# A fitted model's guesses for possibly hypothetical materials

* amorphous Sb44Mg41Al15 oxide: ML-r²SCAN (remark: a learned potential made the glass) formation energy -2.4 eV/atom